Rough figures, taken from calculations and perturbed at random.

Approximate r²SCAN puts the shift of the band offsets (In0.5Ga0.5As less InP) for substitutional Sb on the As or P site at the In₀.₅Ga₀.₅As/InP(001) heterointerface (0.72 x 10^14 cm^-2) at about 0.0 eV.
Note on Sn in Cu at 650 K: segregation energy at the deepest site with approximate r²SCAN is -1.03 eV.
For the segregation energy (from the interior of Ge) of substitutional Tl on Ge or Si sites at the Ge/Si₀.₂₅Ge₀.₇₅(001) interface (0.79 x 10^14 cm^-2) (remark: the alloy is an ordered stand-in), approximate r²SCAN yields 0.00 eV.
Using approximate HSE06, we find that the transition level below conduction band (0/-1) for the (C_N–C_N) defect complex in sinoite (Si₂N₂O) is 5.2 eV.
Checked the approximate r²SCAN segregation energy (from the interior of Al0.25Ga0.75As) for F as an interstitial at the interface of Al0.25Ga0.75As on GaAs(001) (1.56×10¹⁴ per cm²) and got about -0.1 eV.
This section concerns Hf on Si's site next to interstitial O in β-Si3N4 (P63/m), whose metastable transition level above valence band (0/-1) in approximate r²SCAN is 2.02 eV.
In the approximate r²SCAN description of Au with Cu in solid solution (400 K), the free energy of segregation to grain boundaries is about -0.53 eV.
System: Sc in place of Al or Ga at the interface of Al0.5Ga0.5As on GaAs(001) (1.56×10¹⁴ per cm²); functional: approximate HSE06; segregation energy (from the interior of Al0.5Ga0.5As): 0.07 eV.
The approximate r²SCAN+rVV10 with HSE06 band edges functional places the electron barrier from the lower sheet into the upper for ZrSe2 on HfSe2 at -0.36 eV.
The electron barrier from the lower sheet into the upper that approximate r²SCAN+rVV10 with HSE06 band edges assigns to a vertical WSeS/SbI₃ heterostructure of monolayers is 0.25 eV.
If approximate PBE0 is used for Mg on Ga's site next to a vacancy of Ga in β-Ga2O3 (C2/m) (remark: Mg_Ga–v_Ga(+2) can rearrange into a lower defect; the host may rearrange around Mg_Ga–v_Ga(+2); Mg_Ga–v_Ga can rearrange into a lower defect; v_Ga(+1) can rearrange into a lower defect; the host may rearrange around v_Ga(+1); v_Ga can rearrange into a lower defect), the resulting binding energy (positive if they attract) (Mg_Ga(+1) + v_Ga(+1) → Mg_Ga–v_Ga(+2)) is about 0.78 eV.
Note that the approximate r²SCAN+rVV10 work of separation for Im-3m Fe(100) on Pm-3m MgPd(100) is 3.4 J/m².
Approximate HSE06 with spin–orbit coupling predicts the hole barrier from the first layer into the second for the junction between GaP and Ga₀.₅₆₂₅Al₀.₄₃₇₅P on GaP(001) to be about -0.03 eV.
The value we adopt for the approximate r²SCAN activation energy of diffusion of diffusion of the Ag_Rh-Vac_Rh complex in fcc Rh (Fm3̄m) is about 3.87 eV.
